Os(0001) on W2C(101) (ζ-Fe2N structure) was studied in ML-r²SCAN+rVV10 (remark: this method failed a lab check), where its effective work of adhesion min(W_sep, 2γ_metal) equals 4.76 J/m2. Within ML-DFT (r2SCAN), In3Zn8 in Immm is found to have a L* value of 93.2. Al4SSe9V3 in C2/m was studied in ML-DFT (r2SCAN), where its absorptive part ε_2 of the interband dielectric function averaged from 800 to 2500 nm equals 1.2. Within ML-r²SCAN+rVV10 with HSE06 band edges, hexagonal Sc2O2S(0001) with a fcc Pt(111) overlayer (remark: this method failed a lab check) is found to have a Schottky barrier to the valence band of 1.39 eV. C9H10N2O2 in P-1 was studied in ML-r²SCAN+rVV10, where its atomic volume equals 8.77 Å³/atom. CuK2S2Se2V in C2 was studied in ML-DFT (r2SCAN), where its non-SOC r2SCAN band gap equals 1.19 eV. Within ML-DFT (r2SCAN), intermetallic Sc4ZnGa2 in R3m is found to have a Young's modulus E of 115 GPa. Within ML-r²SCAN with HSE06 band edges, Mg vacancy in MgB7 in Imma (in the growth that favours it most) (remark: further charges may be stable) is found to have a formation energy at the VBM for charge state -1 of 1.92 eV.